These calculated values have been blurred a little, so none is exact

A hydrogen interstitial next to an extra, interstitial hydrogen atom in c-BN was studied in approximate HSE06, where its ε(+2/0) measured down from the conduction band edge equals 4.32 eV.
Within approximate HSE06, a complex of Au substituting for Si and Ge on the Si site in diamond cubic Si (space group Fd-3m) is found to have a transition level below conduction band (0/-1) of 0.87 eV.